Estimated by a model fitted to DFT

crystal, method, remark, W_sep [J/m²]
cubic LaN(100) with a tetragonal CuAl2(101) overlayer, ML-estimated r2SCAN+rVV10, this method failed a lab check: work of separation, 1.8